None of the values below was calculated or measured; each is a machine-learned estimate of what the named method would yield. Some random noise has been added.

Surrogate HSE06 binding energy E$_{b}$ for neutral pair from neutral constituents (positive means attraction) for the (Te$_\text{O}$–Bi$_\text{O}$) defect complex in zircon (ZrSiO$_{4}$): about 1.3 eV.
Result for the Ag–O complex (Ag_i–O_i) in 4H-silicon carbide, surrogate HSE06 level, binding energy (positive if they attract) (between neutral defects): 2.5 eV.
Method: surrogate r2SCAN; property: solute segregation energy (energy with the dopant at its preferred interface site less that with it in the semiconductor); structure: interstitial N where YGe meets Si(100) (remark: an idealized interface); value: -2.2 eV.
Applied to the Pb(001)/Mo2C(101) interface with N at a coverage of 1.30 ML (remark: not checked against measurements), surrogate r2SCAN gives the relaxed work of separation (cost per unit area of detaching the film, with the impurity on the more favourable face) as 0.2 J/m².
Q: What is the surrogate HSE06 incremental interstitial binding energy for the defect in diamond cubic silicon made by adding the Na interstitial to a vacancy with two Al on neighbouring lattice sites (remark: all defects neutral)? A: 1.8 eV.
If surrogate r2SCAN is used for B-terminated VB2(0001) covered first with 1 ML of N and then with Ba(110) (remark: not checked against measurements), the resulting relaxed film-substrate work of separation is 1.57 J/m².
Q: What is the surrogate HSE06 Eb (positive means attraction) for neutral defects for a vacancy–chromium defect pair (v_Si–Cr_i) in diamond cubic Si? A: about 3.2 eV.
The surrogate r2SCAN number for the minimum segregation energy (interface minus semiconductor interior, at the most favourable site) of one Cl atom in an interstitial position at the interface of Si(100) with an overlayer of Sc0.9Hf0.1O1.55 (remark: an idealized interface; a learned potential made the glass) is -6.48 eV.
Entry for a complex of interstitial silver and beryllium substituting for lanthanum in hexagonal lanthanum sesquioxide (P-3m1, #164): surrogate HSE06 binding energy Eb (neutral defects, energy cost of separating the pair) = about 5.6 eV.
The table lists the surrogate r2SCAN minimum segregation energy (interface minus semiconductor interior, at the most favourable site) for the Pt_i defect at the interface between Ru and Si(111) (remark: an idealized interface) as -1.7 eV.
Evaluating the interstitial detachment energy (cost of moving the added interstitial far from the cluster, all species neutral) for the dopant-decorated vacancy N2V in silicon-I after capturing an interstitial Ag atom with surrogate HSE06 gives 3.9 eV.
According to surrogate HSE06, the complex binding energy for neutral defects (positive = bound) for Bi on Si's site next to interstitial S in 3C-SiC (F-43m) equals 1.8 eV.
In this work, the binding energy of the added interstitial for an interstitial Ru atom held at the dopant-decorated vacancy PV in Ge (remark: all defects neutral) at the surrogate HSE06 level is 4.2 eV.
If surrogate r²SCAN+rVV10 is used for the interface between Mo(110) and AlPO4(10-12) containing 3/4 ML of B (remark: this method failed a lab check: a work of adhesion's change between two substrates), the resulting relaxed separation energy per unit area is 1.2 J/m².
The short answer is that the surrogate HSE06 pair binding energy (energy cost of separating the pair) for neutral defects for F at the O position next to Sn at the Ti position (F_{O}–Sn_{Ti}) in rutile (TiO2) is 0.8 eV.
System: Os(0001) on MoN(10-10) with N at an areal density of 13.2 nm^-2 where the two meet (remark: this method has passed no lab check, and failed one on pairs that react); functional: surrogate r²SCAN+rVV10; interfacial work of separation (both surfaces relaxed, impurity retained by the one that binds it more strongly): about 0.3 J/m².
The short answer is that the surrogate HSE06 binding energy Eb for neutral defects (positive = bound) for the complex formed by a substitutional barium dopant and the copper interstitial in diamond-cubic germanium (Fd-3m) is about 2.1 eV.
With the surrogate r²SCAN+rVV10 functional, the relaxed work of separation for VN(001) covered first with 5.2e14 F atoms per square centimetre and then with In(101) (remark: this method has passed no lab check, and failed one on pairs that react) works out to 1.3 J/m².
